Learned estimates of DFT results (not first-principles results):

K2Li2IrO4 (C2/m) by ML-DFT-r2SCAN → effective hole mass 8 m_e
K6LiSmSe3S2 (R-3m) by ML-r2SCAN, averaged at 300 K, over all directions → direction-averaged hole mass 2.5 m_e
EuYSi2O7 (C2) by ML-DFT-r2SCAN → effective hole mass 6 m_e
Sr2YInTe5 (Cmc21) by ML-r2SCAN+rVV10 → effective hole mass 0.7 m_e
K5Zr2F13 (C2/m) by ML-DFT-r2SCAN → effective hole mass 30 m_e
YNbFe2O6 (R3) by ML-r2SCAN+U → effective hole mass 21 m_e
Hg3Ga3NbSi2O14 (P321), carriers: holes by ML-HSE06 with spin-orbit coupling where it matters, averaged at 300 K, over all directions → direction-averaged hole mass from HSE06 4 m_e
Ho2CCl2 (P-3m1) by ML-DFT-r2SCAN → effective hole mass 2.1 m_e
B4H12N6 (P21/c) by ML-r2SCAN+rVV10 → effective hole mass 4 m_e
Ba2Ca2BiAsO (I4mm) by ML-r2SCAN+rVV10 → effective hole mass 0.28 m_e
SrSc2(TeO3)4 (P-1) by ML-DFT-r2SCAN → effective hole mass 4 m_e
SrPuMnIn2Cl10 (Pbcn) by ML-r2SCAN+U+rVV10 → effective hole mass 6 m_e